# Properties predicted by machine learning for possibly hypothetical materials

With ML-r2SCAN+rVV10 with HSE06 band edges, we obtain for the monolayer MoSi₂N₄/VN (100) interface (remark: this method failed a lab check) an electron barrier of 0.17 eV.
With ML-r2SCAN+rVV10, we obtain for H₃₀C₁₇NO₆F [No. 187] a hole mass of 10.8 m_e.
Calculations on a-Zr₀.₄₂B₀.₃₇Si₀.₂₁O₁.₂₃₂N₀.₃₈₉ with ML-r2SCAN meta-GGA (remark: a learned potential made the glass) yield a static dielectric constant of 12.3.
With ML-r2SCAN meta-GGA, we obtain for the (10-110) surface of AgBiSe2 [R-3m] an adsorption energy of F by r2SCAN of 0.48 eV.
Calculations on a PtIn₂/GaAs (100) stack with ML-r2SCAN with HSE06 band edges (remark: this method failed a lab check) yield an electron barrier of 0.78 eV.
With ML-r2SCAN+rVV10, we obtain for Ir1 Se5 W1 [No. 4] a formation energy of -0.39 eV/atom.
With ML-r2SCAN meta-GGA, we obtain for As2 O6 Zn3 [No. 14] an electronic permittivity by r2SCAN of 3.27.
Calculations on Ge1 H6 K2 O6 [No. 148] with ML-r2SCAN meta-GGA yield a predicted band gap of 5.10 eV.
With ML-r2SCANh, we obtain for K4Cu3MgO8 [R-3m] a formation energy of -1.23 eV/atom.
Calculations on Au6 B4 Cd4 Ce1 Ge2 [No. 213] with ML-r2SCAN meta-GGA yield a predicted band gap of 0.00 eV.
With ML-r2SCAN+U, we obtain for Cr and O on each other's sites in La2CrO5 [Pnma] (charge: 0) an energy to exchange two nearby atoms of 8.04 eV.
With ML-r2SCAN+rVV10 with HSE06 band edges, we obtain for Cmcm InPO4(011) on I4/mmm Ca4P2O(001) a valence offset (film less substrate) of -3.11 eV.
Calculations on the (10-10) surface of La2Mn17 [R-3m] with ML-r2SCAN meta-GGA yield a surface energy of 1.45 J/m2.
With ML-r2SCAN+U, we obtain for Ba1 Co1 Er2 O5 [No. 62] (remark: 4f levels left out) a predicted band gap of 2.93 eV.
With ML-HSE06 with spin–orbit coupling, we obtain for GaAs/Zn₀.₈₇₅Cd₀.₁₂₅S₀.₁₈₇₅Se₀.₈₁₂₅, pseudomorphic on GaAs(001) (remark: this method failed a lab check) an electron barrier from the first layer into the second of 0.00 eV.
With ML-r2SCAN meta-GGA, we obtain for Ag1 Fe9 Rh10 Zr12 (021) [No. 47] a work function of 3.84 eV.